Machine-learning estimates, not calculations

* monoclinic HfO2 (space group P21/c), Cd on Hf's site next to W on Hf's site: ML-predicted HSE06 association energy (Cd_Hf′′ + W_Hf^{×} ⇌ (Cd_Hf–W_Hf)′′, energy cost of separating the pair) 0.14 eV
* 3C-SiC (space group F-43m), C on Si's site next to Sc on C's site: ML-HSE06 association energy (C_Si^{×} + Sc_C′ ⇌ (C_Si–Sc_C)′, energy cost of separating the pair) 1.98 eV